Lu$_{4}$BiAuSe$_{3}$O$_{5}$ (space group C2), at T = 300 K / ML-r2SCAN / median lifetime (heat carriers): 3.82 ps
CuZn$_{2}$(PO$_{4}$)$_{2}$ (space group P2$_{1}$/c), at T = 300 K / ML-r²SCAN+U / median lifetime (heat carriers): 11.5 ps
YLaO$_{2}$Te (space group P2$_{1}$/m), at T = 300 K / ML-r2SCAN / median lifetime (heat carriers): 12.2 ps
Ra$_{2}$SO$_{5}$ (space group Pnma), at T = 300 K / ML-r2SCAN / median lifetime (heat carriers): 6.2 ps
EuScCl$_{6}$ (space group P1), at T = 300 K / ML-r²SCAN+rVV10 / median lifetime (heat carriers): 5.6 ps
CuNi$_{2}$(PO$_{4}$)$_{2}$ (space group P2$_{1}$/c), at T = 300 K / ML-r²SCAN+U / median lifetime (heat carriers): 14.7 ps
ZrVAs$_{8}$S$_{9}$ (space group P$\bar{4}$2m), at T = 300 K / ML-r²SCAN+rVV10 / median lifetime (heat carriers): 15.1 ps
CaAl$_{2}$Sb$_{2}$O$_{7}$ (space group R$\bar{3}$), at T = 300 K / ML-r2SCAN / median lifetime (heat carriers): 16.2 ps
YAgW$_{2}$O$_{8}$ (space group C2/m), at T = 300 K / ML-r2SCAN / median lifetime (heat carriers): 2.13 ps
In$_{5}$P$_{3}$S$_{3}$ (space group Pmm2), at T = 300 K / ML-r²SCAN+rVV10 / median lifetime (heat carriers): 31.3 ps
Mg$_{3}$Se$_{2}$S (space group Immm), at T = 300 K / ML-r2SCAN / median lifetime (heat carriers): 17.9 ps
layered perovskite K$_{2}$NiF$_{4}$, at T = 300 K / ML-r²SCAN+U / median lifetime (heat carriers): 4.10 ps
RaZnAs$_{2}$O$_{7}$ (space group P$\bar{1}$), at T = 300 K / ML-r2SCAN / median lifetime (heat carriers): 6.9 ps
Al$_{3}$AsS$_{3}$ (space group Cm), at T = 300 K / ML-r²SCAN+rVV10 / median lifetime (heat carriers): 33.6 ps
GdZn$_{3}$HgBi$_{2}$ClO$_{8}$ (space group Cm), at T = 300 K / ML-r2SCAN / median lifetime (heat carriers): 10.5 ps
Fe$_{3}$Te$_{2}$F$_{4}$ (space group P4$_{2}$/mnm), at T = 300 K / ML-r²SCAN+U / median lifetime (heat carriers): 6.0 ps